{"formula": "Na3Cu3Ru3S4O8", "sg": "P-42m", "xc": "ML-r2SCAN", "A_U": 1.44}
{"formula": "CaAg2HfS4", "sg": "I-42m", "xc": "ML-r2SCAN", "A_U": 2.82}
{"formula": "Ba2InOF6", "sg": "Cc", "xc": "ML-r2SCAN+U", "A_U": 0.32}
{"formula": "Ca4La6O12Se", "sg": "I-43m", "xc": "ML-r2SCAN", "A_U": 0.54}
{"formula": "Ge7H7ClO4", "sg": "P-1", "xc": "ML-r2SCAN+rVV10", "A_U": 2.57}
{"formula": "NbCo3Zn2", "sg": "P4/mmm", "xc": "ML-r2SCAN", "A_U": 1.13}
{"formula": "CuMoO3", "sg": "Pmma", "xc": "ML-r2SCAN", "A_U": 2.34}
{"formula": "Ba2MgMnS4", "sg": "Pnma", "xc": "ML-r2SCAN+rVV10", "A_U": 0.277}
{"formula": "Cu2TiO4", "sg": "C2/m", "xc": "ML-r2SCAN+U", "A_U": 3.4}
{"formula": "AgPd2Sn", "sg": "Fm-3m", "xc": "ML-r2SCAN", "A_U": 8.9}
{"formula": "GaSbS4", "sg": "I-4", "xc": "ML-r2SCAN+rVV10", "A_U": 2.32}
{"formula": "Ca4Ag5Si3", "sg": "P2/m", "xc": "ML-r2SCAN", "A_U": 0.49}